Formula; Space group; System; Method; Remark; Result
monoclinic dirubidium molybdate; -; (001) face, from the bulk band edges; ML-r2SCAN; -; ionization potential 6.91 eV
W-Mg-O-N glass (cation ratio W:Mg = 54:46, N/(N+O) = 0.42); -; -; ML-r²SCAN+rVV10; a learned potential made the glass; Young's modulus 103 GPa
CaBr2 (calcium dibromide); Pnma; (100) face; ML-r2SCAN; -; surface energy 0.21 J/m²
CoCrScK2Cl10; P4/m; -; ML-r²SCAN+U; -; mean electron mass 11.3 electron masses
ε-titanium(II) oxide; -; -; ML-PBEsol+SOC; -; resistivity at 300 K 24.1 μΩ cm
MgZr2Pt9; P4/mmm; Zr and Pt on each other's sites, charge: 0; ML-r2SCAN; -; energy to exchange two nearby atoms 2.49 eV
cubic C (111)/β-SiB3 (010) heterointerface; -; -; ML-r²SCAN+rVV10 with HSE06 band edges; -; valence offset (film less substrate) -0.04 eV
VTaLaB3O11; P1; -; ML-r2SCAN; -; static permittivity 14.0